# Values estimated by a neural network for real and hypothetical materials

## CaAl₃(NO₂)F₁₂(1 0 1) surface [P1̄]
ML-r2SCAN+rVV10 results
surface energy: 0.61 J/m²

## YBiPd [P6̄2m], Bi/Y site exchange, charge: 0
ML-DFT (r2SCAN) results
energy to exchange two nearby atoms: 3.01 eV

## RhPdBeZn(1 0 0) surface [F4̄3m]
ML-DFT (r2SCAN) results
work function: 4.30 eV

## KAg2AsRu2O8 [P-3]
ML-r2SCAN+U results
formation energy: -1.06 eV per atom

## RuO₂ (100) (P4₂/mnm)/CaNb₂O₆ (100) (Pnma) interface
ML-r2SCAN+rVV10 results
remark: this method failed a lab check
work of separation: 1.35 J/m²

## Sc₂S₅O₁₃ [P1̄]
ML-DFT (r2SCAN) results
mean linear thermal expansion at 300 K: 13.1 ppm/K

## Rb₅V₂Ga₄O₁₂ [I4̄2d]
ML-r2SCAN+U and HSE06 results
electronic permittivity: 2.99

## Ba₃Hf₃Zr₂Os₂O₁₀ [P1]
ML-DFT (r2SCAN) results
formation energy: -2.94 eV per atom

## Ti3GaN2 [P63/mmc]
ML-DFT (PBEsol) results
phonon-limited resistivity at 300 K: 47 μΩ cm

## BeAl₁₅Zr₇AsO₄₀ [P1]
ML-r2SCAN0 results
predicted band gap: 6.96 eV

## largely disordered AuV on amorphous Al2O3 with 2 O/nm² between them
ML-DFT (r2SCAN) results
remark: a learned potential made the glass; this method failed a lab check
effective work function: 4.45 eV

## Hf₃Zn₁₁Fe₂Ni₃Ag₃ [P1]
ML-DFT (r2SCAN) results
plasma frequency: 2.43 eV

## La₂CSN [R3m]
ML-r2SCAN+rVV10 results
bulk modulus: 81 GPa

## Li₂SrP₂O₇ [C2/c]
ML-hybrid DFT (HSE06) results
predicted band gap: 7.43 eV

## samarium(III) hydride (SmH₃) [Cmcm], (0 1 0) face, from the bulk band edges
ML-hybrid DFT (HSE06) results
remark: 4f levels left out
ionization energy: 4.64 eV

## Zr₆Ta₃Fe₂Ni₁₀(1 0 0) surface [P1]
ML-DFT (r2SCAN) results
work function: 3.93 eV